| Crystal | Symmetry | Theory | Imaginary part of the dielectric constant due to interband transitions at 0.5 eV |
|---|---|---|---|
| PdRu2Mg2Ni | P4/mmm | ML-DFT (r2SCAN) | 75 |